Estimates, from a fitted model

Columns: ML-estimated atomic volume [Å³/atom]; ML-estimated Debye temperature [K]
Ru0.85Ir0.15O2 = 10.50, 525
KBa4Ge3S10Br = 27.9, 214
AgTl3Te2O8 = 16.23, 199
MnCrIn3 = 19.67, 234
SrNdCu2O6 = 11.81, 445
CaDy2CuO5 = 12.81, 417
MnBa0.15Pb0.85N2O8 = 12.97, 266
monoclinic Sr6Zn7F26 (No. 12) = 14.04, 310
K2Rb0.5Na0.5CrF6 = 15.27, 364
Mg2TeSe = 29.1, 224
SrLi4Ca2NiSn3 = 23.1, 281
HgSc3AgS6 = 21.6, 245
ZrTiZnO5 = 12.17, 519
hexagonal DyTlPt (No. 189) = 21.6, 182
GdAsS = 21.0, 319
Fe0.92Ni0.08B4 = 7.29, 930
monoclinic CaLaI4 (No. 15) = 38.8, 135
Zn2ClO = 17.04, 250
Ca2B6H4O13 = 9.04, 554
Ba2In2CuPtO8 = 14.07, 340
KNa0.9Tl0.1Te = 35.0, 180
Co3Sn3SbP3 = 17.25, 372
Lu4GeBr6 = 29.0, 175
Na3Nb5H24S26 (P-1) = 17.65, 226
V2ZnSe4 = 20.2, 272
Ba4GdB3S5O5 = 20.3, 268
Tl2Sb2SO4F6 = 17.48, 162
CsNb2O7Pr = 15.18, 360
CuHgS2O6 = 13.97, 243
AsRbS5Ti = 24.9, 233
Ba2Ca2SbBiO = 30.5, 213
Ce3Ga13Rh4 = 17.70, 299